Machine-learning estimates for materials that may not exist (not first-principles results).

compound & theory & remark & ideal work of separation [J/m²] \\
\hline
film of LiBr(100) on CoAl(110) & ML-r2SCAN+rVV10 & this method failed a lab check & 0.6 \\
Fm-3m KF(100) on Pnma CaZrO3(001) & ML-r2SCAN+rVV10 & this method failed a lab check & 0.6 \\
film of Ni2Si(101) on VNi3(112) & ML-r2SCAN+rVV10 & this method failed a lab check & 4.6 \\
film of YSe(100) on NdCd(100) & ML-r2SCAN+rVV10 & this method failed a lab check & 1.3 \\
film of PbF2(110) on SrS(100) & ML-r2SCAN+rVV10 & this method failed a lab check & 0.7 \\
F-43m InP(110) on F-43m GaP(110) & ML-r2SCAN+rVV10 & this method failed a lab check & 1.5 \\
film of TmMg(110) on Si(111) & ML-r2SCAN+rVV10 & this method failed a lab check & 2.9 \\
C2/m CuAl(001) on Amm2 BaTiO3(010) & ML-r2SCAN+rVV10 & this method failed a lab check & 1.5 \\